crystal	symmetry	theory	remark	result
Ni2P/Si(100) Schottky junction, with Te segregated at the interface	-	ML-r2SCAN with HSE06 band edges	this method failed a lab check	hole barrier 0.8 eV
GaNaRb2As2	#72	ML-r2SCAN+rVV10 shifted to the HSE06 gap	-	refractive index at 589 nm (along c) 3.3
Ga5Ir2Mg	#71	ML-DFT-r2SCAN	-	bulk over shear modulus 3.7
Ga2S3	#36	ML-r2SCAN+rVV10 shifted to the HSE06 gap	-	refractive index at 589 nm (along c) 2.5